Machine-learning estimates, not calculations

SiC, Cr(i), q = 0, 3C by surrogate HSE06 → hopping barrier for long-range diffusion 3.3 eV
BN in F-43m, La migration by the interstitial mechanism, zinc-blende, charge +3 by ML-estimated HSE06 → rate-limiting migration barrier 3.22 eV
polar orthorhombic HfO2, Co_int in charge state +2 by surrogate HSE06 → migration barrier 2.81 eV